In0.04Ge0.46Se0.5 glass by ML-r2SCAN+rVV10 (remark: a learned potential made the glass) -> Young's modulus 31.5 GPa